Learned estimates of DFT results for known or invented materials

When AgCd2InSe4 (silver cadmium indium selenide) (R3m) is calculated with ML-r2SCAN, the vibrational Helmholtz free energy at 100 K is 11.2 meV atom⁻¹. We ran ML-r2SCAN on Ca3Sb2N4 (Pnna) and found that its vibrational Helmholtz free energy at 100 K is 51.8 meV atom⁻¹. When Li4NbCu8Te3PbSe8 (P-3m1) is calculated with ML-r2SCAN, the vibrational Helmholtz free energy at 100 K is 21.7 meV atom⁻¹. We ran ML-r2SCAN on BaYAgSe2S (Cmcm) and found that its vibrational Helmholtz free energy at 100 K is 17.7 meV atom⁻¹. We ran ML-r2SCAN+rVV10 on SbBiS3 (P21/m) and found that its vibrational Helmholtz free energy at 100 K is 22.0 meV atom⁻¹. When Zn2GeBi2Ir (P21/c) is calculated with ML-r2SCAN, the vibrational Helmholtz free energy at 100 K is 13.6 meV atom⁻¹. When HgZn2BeTe4 (mercury zinc beryllium telluride) (I-42m) is calculated with ML-r2SCAN+rVV10, the vibrational Helmholtz free energy at 100 K is 20.4 meV atom⁻¹. When LiLuSiO4 (Pnma) is calculated with ML-r2SCAN, the vibrational Helmholtz free energy at 100 K is 76.7 meV atom⁻¹.